Approximate values: calculated results with some random noise added.

Note that the approximate HSE06 with spin–orbit coupling conduction band offset (second layer relative to the first layer) for Hg0.5625Zn0.4375S0.9375Te0.0625/ZnSe on GaAs(001) is about 1.2 eV.
According to approximate HSE06 with spin–orbit coupling, the conduction band offset (second layer relative to the first layer) for the AlAs/InxAl1−xP (x = 0.5625) interface, strained to GaAs (001) equals about 0.03 eV.
For the In0.25Al0.75As0.125P0.875/InxGa1−xP (x = 0.4375) interface, strained to GaAs (001), the approximate HSE06 with spin–orbit coupling conduction band offset (second layer relative to the first layer) is about 0.4 eV.
For the InAs1−xPx (x = 0.4375)/InxGa1−xAs (x = 0.875) interface, strained to InP (001), we find the approximate HSE06 with spin–orbit coupling conduction band offset (second layer relative to the first layer) to be -0.1 eV.
The conduction band offset (second layer relative to the first layer) that approximate HSE06 with spin–orbit coupling assigns to the InP/In0.875Ga0.125As0.125P0.875 interface, strained to InP (001) is -0.34 eV.
Method: approximate HSE06 with spin–orbit coupling; property: conduction band offset (second layer relative to the first layer); structure: the AlAs1−xSbx (x = 0.375)/InxAl1−xAs (x = 0.5) interface, strained to In0.5Al0.5As (001); value: about 0.01 eV.
Based on approximate HSE06 with spin–orbit coupling, the conduction band offset (second layer relative to the first layer) for the AlAs1−xSbx (x = 0.125)/AlxGa1−xAs (x = 0.5) interface, strained to In0.4375Al0.5625P (001) is estimated at 0.08 eV.
The short answer is that the approximate dielectric-dependent hybrid with spin–orbit coupling conduction band offset (second layer relative to the first layer) for the β-AlInxGa1−xO3 (x = 0.25)/β-Al1.25In0.5Ga0.25O3 interface, strained to β-AlIn0.25Ga0.75O3 (001) is about -0.14 eV.
In approximate HSE06 with spin–orbit coupling, the conduction band offset (second layer relative to the first layer) associated with CdSe/ZnSe0.0625Te0.9375 on CdSe(110) is about 1.1 eV.
The approximate dielectric-dependent hybrid with spin–orbit coupling number for the conduction band offset (second layer relative to the first layer) of the β-Al0.75In0.5Ga0.75O3/β-(InxGa1−x)2O3 (x = 0.25) interface, strained to β-Al0.75In0.5Ga0.75O3 (001) is about -0.1 eV.
The approximate HSE06 with spin–orbit coupling value of the conduction band offset (second layer relative to the first layer) for the AlxGa1−xAs (x = 0.5625)/In0.1875Al0.8125As0.875P0.125 interface, strained to AlAs (001) is about 0.03 eV.
